# Predictions of a model fitted to DFT for real and hypothetical materials (not simulated directly)

At the ML-r2SCAN with HSE06 band edges level, V2AlC on AlN(0001) (remark: this method failed a lab check) shows an n-type Schottky barrier height of 2.61 eV.
According to ML-r2SCAN with HSE06 band edges, Y2Au on c-BN(001) (remark: this method failed a lab check) has an n-type Schottky barrier height of 3.44 eV.
At the ML-r2SCAN with HSE06 band edges level, ErH2 on Ge(111) (remark: this method failed a lab check; 4f levels left out) shows an n-type Schottky barrier height of 0.39 eV.
At the ML-r2SCAN with HSE06 band edges level, AuIn2 on H-terminated diamond(111) (remark: this method failed a lab check) shows an n-type Schottky barrier height of 4.78 eV.
At the ML-r2SCAN with HSE06 band edges level, ScCu on Si(001), with Pd segregated at the interface (remark: this method failed a lab check) shows an n-type Schottky barrier height of 0.23 eV.
At the ML-r2SCAN with HSE06 band edges level, Hf2Ga3 on AlGaAs2(001) (remark: this method failed a lab check) shows an n-type Schottky barrier height of 0.85 eV.
At the ML-r2SCAN with HSE06 band edges level, TiRh3 on InAlAs2(001) (remark: this method failed a lab check) shows an n-type Schottky barrier height of 0.62 eV.
According to ML-r2SCAN with HSE06 band edges, Mo3Si on 3C-SiC(001) (remark: this method failed a lab check) has an n-type Schottky barrier height of 0.51 eV.
At the ML-r2SCAN with HSE06 band edges level, Mo3Ga on ZnO(000-1) (remark: this method failed a lab check) shows an n-type Schottky barrier height of 0.06 eV.
According to ML-r2SCAN with HSE06 band edges, ZrPd3 on diamond(110) (remark: this method failed a lab check) has an n-type Schottky barrier height of 4.24 eV.
At the ML-r2SCAN with HSE06 band edges level, Ni5Ga3 on CdZnTe2(110) (remark: this method failed a lab check) shows an n-type Schottky barrier height of 0.53 eV.
According to ML-r2SCAN with HSE06 band edges, ScH2 on Si(001), with Al segregated at the interface (remark: this method failed a lab check) has an n-type Schottky barrier height of 0.24 eV.
According to ML-r2SCAN with HSE06 band edges, MnSi on GaAs(110) (remark: this method failed a lab check) has an n-type Schottky barrier height of 0.53 eV.
At the ML-r2SCAN with HSE06 band edges level, TiCr2 on c-BN(110) (remark: this method failed a lab check) shows an n-type Schottky barrier height of 3.14 eV.
According to ML-r2SCAN with HSE06 band edges, Pd5B2 on 4H-SiC(0001) (remark: this method failed a lab check) has an n-type Schottky barrier height of 1.51 eV.
At the ML-r2SCAN with HSE06 band edges level, Ag3In on diamond(001) (remark: this method failed a lab check) shows an n-type Schottky barrier height of 4.42 eV.